Surrogate-model predictions

crystal & space group & system & functional & remark & result \\
\hline
rutile SnO2 & - & substitutional C on the Sn sublattice next to substitutional Si on the Sn sublattice & ML-HSE06 & - & binding energy for all-neutral constituents 0.66 eV \\
InGaZnO4 & P2/m & Mg on the Ga sublattice as a nearest neighbour of W occupying one In site, an ordered alloy & ML-predicted HSE06 & shallow levels aren't counted & +2/+1 thermodynamic level (from VBM) 2.33 eV \\
bixbyite In2O3 & - & arsenic replacing an oxygen atom paired with a Cl_i interstitial & ML-estimated HSE06 & - & neutral binding energy 1.43 eV \\
YF3 & Pnma & interstitial Sb atom, q = +1, orthorhombic & estimated HSE06 & - & long-range migration barrier 0.87 eV \\
C & Fd-3m & complex of a K_i interstitial and a N interstitial & ML-predicted HSE06 & - & binding energy for K_i(+1) + N_i(0) → K_i–N_i(+1) 1.04 eV \\
tetragonal SnO & - & substitutional Ga on the O site and the I_O substitutional defect side by side & surrogate HSE06 & - & binding energy (Fermi level at the valence band's top) -0.21 eV \\
Hf0.5Zr0.5O2 in hafnia's polar orthorhombic form, with Hf and Zr in alternate (001) planes & - & nearest-neighbor pair of scandium replacing a hafnium atom and a La_Hf substitution & ML-predicted HSE06 & - & binding energy (positive if they attract) (La_Hf(0) + Sc_Hf(0) → La_Hf–Sc_Hf(0)) 1.01 eV \\
wurtzite AlN & - & Ga replacing a N atom next to a C interstitial & ML-predicted HSE06 & shallow levels aren't counted & thermodynamic +4/+3 level above the valence band 0.55 eV \\
bulk hexagonal BN & - & first-neighbour pair formed by one Co atom in an interstitial position and the Al-on-B substitution & ML-estimated HSE06 & shallow levels aren't counted & energy of the +2/+1 transition above the valence band top 1.16 eV \\
MoS2 & - & Ba_int with charge +2, bulk 2H & estimated r2SCAN & - & kinetic barrier to long-range diffusion 1.47 eV \\
2H-WSe2 & - & Mg occupying one W site next to the H_i defect & ML-estimated HSE06 & - & binding energy for E_F pinned at the conduction band's bottom 1.28 eV \\
4H-SiC & - & Te substituting for Si paired with one Si atom in place of a host C atom at nearest-neighbour distance & ML-HSE06 & shallow levels aren't counted & ε(+2/+1) above the valence band maximum 2.15 eV \\
c-Si & - & Al on Si's site next to interstitial N & ML-estimated HSE06 & - & charge-neutral pair binding energy 1.64 eV \\
α-Al2O3 & - & Cr_i interstitial beside Ge in place of one Al atom & ML-predicted HSE06 & - & binding energy with the Fermi level at the valence band's top -1.39 eV \\
Si3N4 & P63/m & 0 state of interstitial Cr, β-phase & estimated r2SCAN & - & hopping barrier for long-range diffusion 0.38 eV \\
monoclinic HfO2 & - & Li at an interstitial site as a nearest neighbour of interstitial Cu & ML-predicted HSE06 & - & binding energy of the pair in charge state 0 0.67 eV \\
LiTaO3 & - & Co(i)(+1), rhombohedral & estimated r2SCAN & - & migration energy 1.43 eV \\
zinc-blende GaAs & - & niobium replacing a gallium atom next to interstitial lithium & estimated HSE06 & - & E_B (neutral) 0.19 eV \\
AlAs & - & N on the As site paired with a As vacancy in charge state +3, zinc-blende & estimated HSE06 & - & activation energy for migration 2.37 eV \\
CaF2 & Fm-3m & C on F's site next to Sr on Ca's site & ML-estimated HSE06 & shallow levels aren't counted & energy of the 0/-1 transition above the valence band top 5.25 eV \\
Y3Al5O12 & Ia-3d & As_O bound to a nearest-neighbour O vacancy, q = +3, garnet & surrogate r2SCAN & - & diffusion barrier 1.93 eV \\
wurtzite ZnO & - & single Zn interstitial immediately neighbouring a single In atom replacing Zn & ML-predicted HSE06 & shallow levels aren't counted & thermodynamic +3/+1 level above the valence band 2.22 eV \\
hexagonal La2O3 & P-3m1 & Ni on the La sublattice and Sn on the La sublattice side by side & surrogate HSE06 & - & binding energy associated with Ni_La(-1) + Sn_La(+1) → Ni_La–Sn_La(0) 0.4 eV \\
monoclinic ZrO2 & P21/c & In on Zr's site next to Mg on Zr's site & ML-predicted HSE06 & shallow levels aren't counted & location of ε(+1/0) above the valence band edge 0.57 eV \\